Machine-learning estimates, not calculations

## 3C-SiC (F-43m), Fe_C-Mn_Si complex
ML-HSE06 results
binding energy of the complex formed via Fe_C(+1) + Mn_Si(+1) → Fe_C–Mn_Si(+2): 0.85 eV

## HfZrO4 (Pc), Li occupying one Zr site paired with Ca substituting for Zr at nearest-neighbour distance, an ordered alloy
ML-HSE06 results
remark: shallow levels aren't counted
0/-1 charge-state transition energy above the VBM: 1.05 eV

## diamond-cubic Ge (Fd-3m), Te at a Ge site paired with a Zn atom occupying a Ge site
ML-HSE06 results
binding energy of the neutral pair: 2.95 eV

## sapphire (Al2O3), As on Al's site next to interstitial O
estimated HSE06 results
binding energy (positive if they attract) (Fermi level at mid-gap): 2.22 eV

## fluorite CeO2, complex of a single Ni interstitial and a single O vacancy at nearest-neighbour separation
ML-HSE06 results
remark: shallow levels aren't counted
transition level above valence band (+2/+1): 2.81 eV

## diamond, single P atom replacing C next to a single Cl interstitial
ML-predicted HSE06 results
binding energy, neutral complex from neutral partners: 1.9 eV

## monoclinic HfO2, calcium on the hafnium site paired with a phosphorus atom occupying a hafnium site
surrogate HSE06 results
neutral binding energy: 3.81 eV

## wurtzite ZnO, Mg on Zn's site next to Ta on Zn's site
ML-HSE06 results
binding energy at E_F = mid-gap: 0 eV

## monoclinic ZrO2 (P21/c), Si on the O site paired with interstitial F
surrogate HSE06 results
remark: shallow levels aren't counted
distance of the -1/-3 level below the conduction band: 1.32 eV

## zinc-blende GaP, chlorine substituting for phosphorus next to an oxygen atom occupying a phosphorus site
ML-predicted HSE06 results
complex binding energy for total charge 0: 1.05 eV

## InGaZnO4 (P2/m), Al on Ga's site next to Ca on Zn's site, an ordered alloy
ML-predicted HSE06 results
remark: shallow levels aren't counted
ε(+1/0) referenced to the valence band edge: 0.08 eV

## anatase TiO2, La_Ti-Re_Ti pair
surrogate HSE06 results
binding energy at E_F = mid-gap: 0.3 eV